Output of a DFT surrogate for real and hypothetical materials (not first-principles results):

According to ML-r2SCAN+rVV10 and r2SCAN, tetragonal Ba4Sb2O (I4mm) has an elastic constant (C66) of 26.5 GPa.
According to ML-r2SCAN, orthorhombic MoRhIr2 (Ama2) has an elastic constant (C66) of 156.7 GPa.
At the ML-r2SCAN level, monoclinic Ca3PtIr (C2/m) shows an elastic constant (C66) of 25.9 GPa.
According to ML-r2SCAN, Cu2HfRh3 (Cmmm) has an elastic constant (C66) of 64.8 GPa.
At the ML-r2SCAN level, monoclinic Ba3NSe (C2/c) shows an elastic constant (C66) of 10.5 GPa.
At the ML-r2SCAN level, monoclinic WZrLaSi2 (C2/m) shows an elastic constant (C66) of 87.7 GPa.
According to ML-r2SCAN, tetragonal Sr4ZnAg4 (I4/mmm) has an elastic constant (C66) of 14.2 GPa.
According to ML-r2SCAN, tetragonal MnPd5Pt4 (P4/mmm) has an elastic constant (C66) of 62.3 GPa.
At the ML-r2SCAN level, triclinic Sr6Ca2Mg9Ga11Pd24 (P1) shows an elastic constant (C66) of 33.7 GPa.
According to ML-r2SCAN, SrCa6La (C2/m) has an elastic constant (C66) of 11.5 GPa.
According to ML-r2SCAN, tetragonal Ba2IrZn3Ga4 (P-4m2) has an elastic constant (C66) of 18.7 GPa.
According to ML-r2SCAN+U, tetragonal SrMnTi2O6 (P4_2mc) has an elastic constant (C66) of 115.9 GPa.
According to ML-r2SCAN, tetragonal VRh4Ca5 (P4/mmm) has an elastic constant (C66) of 32.2 GPa.
At the ML-r2SCAN level, tetragonal HfScGa4Pd10 (I4/mmm) shows an elastic constant (C66) of 80.9 GPa.
According to ML-r2SCAN, orthorhombic YNbW (Imma) has an elastic constant (C66) of 30.7 GPa.
According to ML-r2SCAN+U+rVV10, monoclinic AgTi2Cl7 (P2/c) has an elastic constant (C66) of 11.3 GPa.
At the ML-r2SCAN level, tetragonal ordered ZnSn0.5Ge0.5P2 (I-4) shows an elastic constant (C66) of 63.4 GPa.
According to ML-r2SCAN+rVV10, triclinic C8H10FeBr4O6S2 (P-1) has an elastic constant (C66) of 7.8 GPa.
At the ML-r2SCAN level, LaAgNb2O7 (I-4m2) shows an elastic constant (C66) of 51.3 GPa.
At the ML-r2SCAN level, tetragonal Hf32AlCo40Ge7 (P4/mmm) shows an elastic constant (C66) of 87.8 GPa.
According to ML-r2SCAN, orthorhombic ScDy3GaGe3 (Pmm2) has an elastic constant (C66) of 85.8 GPa.
At the ML-r2SCAN level, Ba4Fe8PtAu3N4 (P4/mmm) shows an elastic constant (C66) of 38.6 GPa.
According to ML-r2SCAN, Zr4AlSn (P4/mcc) has an elastic constant (C66) of 63.5 GPa.
At the ML-r2SCAN level, orthorhombic Mn3Co2Ge2P2Pd3 (Pmc2_1) shows an elastic constant (C66) of 61.5 GPa.
At the ML-r2SCAN level, Ta11Cr16Co2Si16B2 (P-1) shows an elastic constant (C66) of 153.2 GPa.
According to ML-r2SCAN, tetragonal Nb4Co5In (P4/mmm) has an elastic constant (C66) of 88.4 GPa.
According to ML-r2SCAN, WTi5 (Cmmm) has an elastic constant (C66) of 47.7 GPa.
At the ML-r2SCAN level, monoclinic NbMoSi4 (Cm) shows an elastic constant (C66) of 181.4 GPa.
At the ML-r2SCAN level, Sr2MgPd3As4 (I4/mmm) shows an elastic constant (C66) of 29.0 GPa.
At the ML-r2SCAN level, tetragonal MgMo2Ga2 (P4/mbm) shows an elastic constant (C66) of 98.1 GPa.
At the ML-r2SCAN+rVV10 level, SiSn2H6S4N8 (C2/c) shows an elastic constant (C66) of 16.7 GPa.
According to ML-r2SCAN, BaAu2Zn2 (P4/m) has an elastic constant (C66) of 12.0 GPa.